| formula | symmetry | theory | remark | result |
|---|---|---|---|---|
| trigonal SrMg2Bi2(0001)/orthorhombic Sr3Sn2O7(100) interface, lattice match 2 | - | ML-r2SCAN+rVV10 | this method failed a lab check | work of separation W_sep 1.04 J m-2 |
| Br6Fr2LiSb | Pc, #7 | ML-r2SCAN | - | electronic part of the relative permittivity at the r²SCAN level 3.66 |
| N4Nb3Sc | Pm-3m, #221 | ML-r2SCAN | - | intrinsic resistivity at 300 K 26.6 μΩ·cm |
| interface between RhPb2 and α-Ga2O3(0001) | - | ML-r2SCAN with HSE06 band edges | this method failed a lab check | Schottky barrier height for electrons 1.59 eV |
| P4/mbm YB4(100) on P63mc MgTe(10-10) | - | ML-r2SCAN+rVV10 with HSE06 band edges | this method failed a lab check | Schottky barrier height for electrons 1.55 eV |
| NiSbSc4 | C2/c, #15 | ML-r2SCAN | - | ΔE_f -0.56 eV per atom |
| P63/mmc Hf(0001) on I41/amd SrCu2O2(100) | - | ML-r2SCAN+rVV10 | this method failed a lab check | work of separation W_sep 2.80 J m-2 |
| CuGe6Y2(140) | Amm2, #38 | ML-r2SCAN+rVV10 | - | vacuum work function 4.11 eV |